Estimates for ideal, clean interfaces

Q: What does surrogate r2SCAN+rVV10 give for V(110) on Li2O(110) (antifluorite structure) (remark: this method failed a lab check: a work of adhesion's change between two substrates)?
A: The work of separation is 1.6 J/m².

Task: estimate the surrogate r2SCAN+rVV10 result for cubic SrF$_2$(110) on top of β-YSF(10$\bar{1}$0).
Answer: work of separation 0.5 J/m²

Q: What does surrogate r2SCAN+rVV10 give for hexagonal TaSi$_2$(0001) on top of CsCl-type LiTl(111)?
A: The work of separation is 1.9 J/m².

Q: What does surrogate r2SCAN+rVV10 give for bcc Li(110) on top of orthorhombic YGe$_3$(010)?
A: The work of separation is 2.2 J/m².

Q: What does surrogate r2SCAN+rVV10 give for cubic BaMoO$_3$(100) on top of orthorhombic Nb$_5$B$_6$(010)?
A: The work of separation is 3.5 J/m².

Q: What does surrogate r2SCAN+rVV10 give for hexagonal AlB$_2$(0001) on top of fcc Cu(100)?
A: The work of separation is 3.4 J/m².

Task: estimate the surrogate r2SCAN+rVV10 result for P63/mmc PtSn(10-11) on P4132 Nb3Al2C(110).
Answer: work of separation 3.6 J/m²

Q: What does surrogate r2SCAN+rVV10 give for monoclinic PbTi$_3$O$_7$(100) on top of tetragonal CuGaS$_2$(110)?
A: The work of separation is 0.6 J/m².